A fitted model's guesses for materials that may not exist.

1. La/Y/Mg-doped SiO2 glass (5 cation % La, 3 cation % Y and 3 cation % Mg): ML-r2SCAN (remark: a learned potential made the glass) formation energy -2.98 eV/atom
2. germanium-antimony-selenium-sulfur glass (23 at.% Ge, 26 at.% Sb, 19 at.% Se and 32 at.% S): ML-r2SCAN+D3 (remark: a learned potential made the glass) formation energy -0.14 eV/atom
3. Si-doped Al2O3 glass (17 cation % Si): ML-r2SCAN (remark: a learned potential made the glass) formation energy -3.08 eV/atom
4. amorphous Al57Sc34Si5Ti4 oxide: ML-r2SCAN (remark: a learned potential made the glass) formation energy -3.30 eV/atom